Estimated by a model fitted to DFT

{"compound": "aluminium oxide (Al₂O₃)", "space_group": "R3̄c, rhombohedral", "system": "interstitial C diffusion, corundum, q = 0", "method": "estimated r2SCAN meta-GGA", "migration barrier [eV]": 2.7}
{"compound": "hafnium dioxide (HfO₂)", "space_group": "Pca2₁, orthorhombic", "system": "interstitial Au diffusion, polar orthorhombic, q = +1", "method": "surrogate r2SCAN meta-GGA", "migration barrier [eV]": 1.25}